Machine-learning estimates, not calculations

surrogate r2SCAN+rVV10 gives Pnnm CrB4(100) on P63/mmc Hf(0001) a work of separation of 5.94 J/m².
surrogate r2SCAN+rVV10 predicts that the TiAl-terminated antiperovskite-type Ti3AlN(111)–Cu(111) interface (remark: this method has passed no lab check, and failed one on pairs that react) has a work of separation of 3.69 J/m².
surrogate r2SCAN+rVV10 predicts that rhombohedral Sb(0001)/A15 Nb3Au(100) has a work of separation of 2.22 J/m².
surrogate r2SCAN+rVV10 gives fcc Au(111)/tetragonal CuGaSe2(103) (remark: this method failed a lab check: work of separation) a work of separation of 1.01 J/m².
surrogate r2SCAN+rVV10 gives cubic SrTl(111)/tetragonal TiSb2(112) a work of separation of 1.52 J/m².
surrogate r2SCAN+rVV10 gives hexagonal TlInS2(0001)/cubic BAs(111)A a work of separation of 0.32 J/m².
surrogate r2SCAN+rVV10 predicts that fcc Pt(100)/tetragonal MgSiAs2(101) (remark: this method failed a lab check: work of separation) has a work of separation of 3.12 J/m².
surrogate r2SCAN+rVV10 gives monoclinic Pt5Se4(001)/B20 PdGa(100) a work of separation of 1.54 J/m².
surrogate r2SCAN+rVV10 predicts that cubic Pd3Sn(111)/columbite MgNb2O6(100) (remark: this method failed a lab check: work of separation) has a work of separation of 0.99 J/m².
surrogate r2SCAN+rVV10 predicts that the rutile-type SnO2(101)–Pd(111) interface (remark: this method failed a lab check: a work of adhesion's change between two substrates) has a work of separation of 1.75 J/m².
surrogate r2SCAN+rVV10 gives trigonal SiTe2(0001)/monoclinic Cu2GeSe3(010) (remark: this method failed a lab check: work of separation) a work of separation of 0.29 J/m².
surrogate r2SCAN+rVV10 predicts that P63/mmc Os(10-11) on Pm-3m FeNi3(100) has a work of separation of 6 J/m².
surrogate r2SCAN+rVV10 predicts that Cu(111) on Ta-ended Ta2B(001) (CuAl2 structure) (remark: this method has passed no lab check, and failed one on pairs that react) has a work of separation of 4.12 J/m².
surrogate r2SCAN+rVV10 gives trigonal Er2O2Se(0001)/hexagonal WSe2(0001) a work of separation of 0.36 J/m².
surrogate r2SCAN+rVV10 gives rhombohedral Ga2O3(10-11)/trigonal BeF2(10-10) a work of separation of 1.39 J/m².
surrogate r2SCAN+rVV10 predicts that fcc Co(100)/trigonal Pd3P2S8(0001) (remark: this method failed a lab check: work of separation) has a work of separation of 1.01 J/m².
surrogate r2SCAN+rVV10 gives orthorhombic Pt3Ge2(001)/A15 Nb3Te(111) a work of separation of 3.29 J/m².
surrogate r2SCAN+rVV10 predicts that Im-3m Mo(110) on R-3m As(0001) has a work of separation of 2.18 J/m².
surrogate r2SCAN+rVV10 gives orthorhombic perovskite SrRuO3(010)/bcc Nb(110) a work of separation of 5.4 J/m².
surrogate r2SCAN+rVV10 predicts that cubic Laves phase NdPt2(110)/cubic Fe(100) has a work of separation of 3.3 J/m².
surrogate r2SCAN+rVV10 predicts that Fd-3m ZrW2(110) on I-43d Cu15Si4(110) has a work of separation of 4.42 J/m².
surrogate r2SCAN+rVV10 predicts that Fm-3m Na2O(111) on I4/m Ga2Te5(100) has a work of separation of 0.29 J/m².
surrogate r2SCAN+rVV10 gives cubic HoTl(100)/zinc-blende ZnTe(100) (remark: this method failed a lab check: work of separation) a work of separation of 2 J/m².
surrogate r2SCAN+rVV10 predicts that P-3m1 Mg3Sb2(0001) on Cmc21 Cs2S3(110) has a work of separation of 0.52 J/m².